Learned estimates of DFT results for possibly hypothetical materials

1. NiMn<sub>2</sub>Zr<sub>2</sub>As<sub>3</sub> in No. 194, (10-11) face: an ML model of the study of adsorption in HSE06 (starting from r2SCAN's structures) HSE06 adsorption energy of CO -1.91 eV
2. Ru<sub>19</sub>Bi<sub>5</sub>B<sub>12</sub> in No. 189, (10-10) face: ML-DFT-r2SCAN hydrogen adsorption energy calculated with the r²SCAN functional -0.79 eV
3. AlGa<sub>2</sub>Er<sub>6</sub> in No. 12, (131) face: an ML model of the study of adsorption in HSE06 (starting from r2SCAN's structures) H adsorption energy (HSE06) -1.23 eV
4. InY<sub>3</sub>O in No. 1, (-111) face: an ML model of the study of adsorption in HSE06 (starting from r2SCAN's structures) HSE06 adsorption energy of OH -2.82 eV
5. GaY2Sb3 in Cc, (010) surface: ML-DFT-r2SCAN fluorine adsorption energy calculated with the r²SCAN functional -2.03 eV
6. ZrSb<sub>2</sub>S in No. 63, (130) face: an ML model of the study of adsorption in HSE06 (starting from r2SCAN's structures) HSE06 adsorption energy of CO -0.67 eV
7. tungsten diboride in No. 59, (121) face: ML-RPBE adsorption energy of OH calculated with the RPBE functional -0.89 eV
8. YLa<sub>2</sub>Ge<sub>2</sub> in No. 127, (100) face: ML-BEEF-vdW, on RPBE's structures CO adsorption energy (BEEF-vdW) -2.42 eV